# Estimates from a network trained on simulations for possibly hypothetical materials (not calculations)

NaLi3I4O12 (R3m, No. 160) was studied in ML-HSE06 hybrid DFT, where its predicted direct band gap with SOC equals 4.82 eV.
C6H4ClN3 (P21/c, No. 14) was studied in ML-HSE06 hybrid DFT, where its predicted direct band gap with SOC equals 3.90 eV.
Within ML-HSE06 hybrid DFT, Ba2Ca4Se3S3 (P21/m) is found to have a predicted direct band gap with SOC of 2.85 eV.
Within ML-r2SCAN+rVV10, Y4Te3S4 (C2/m, No. 12) is found to have a predicted direct band gap with SOC of 1.75 eV.